compound & space group & functional & interband ε$_{2}$ at 2 eV \\
\hline
tetragonal CaVCo$_{2}$ & P4/mmm, #123 & ML-DFT-r2SCAN & 25.9 \\
tetragonal MgCr$_{2}$Pd$_{9}$ & P4/mmm, #123 & ML-DFT-r2SCAN & 18.2 \\
hexagonal Ca$_{3}$In & P6$_{3}$/mmc, #194 & ML-DFT-r2SCAN & 14.5 \\
orthorhombic Au$_{3}$In$_{2}$Ag & Cmcm, #63 & ML-DFT-r2SCAN & 14.5 \\
tetragonal MgZrPt$_{6}$ & P4/mmm, #123 & ML-DFT-r2SCAN & 32.8 \\
tetragonal PtGeAs & P4/nmm, #129 & ML-DFT-r2SCAN & 19.5 \\
rhombohedral Ag$_{2}$Ge$_{3}$ & R-3c, #167 & ML-DFT-r2SCAN & 26.2 \\
TmNi3As2 & C2/m & ML-DFT-r2SCAN & 14.8 \\